compound; symmetry; method; result
SrLaTaVO6; Pc; ML-r²SCAN+U; shear modulus 78 GPa
ZnGa2SiAs4; Cm, No. 8; ML-r²SCAN; predicted band gap 0.82 eV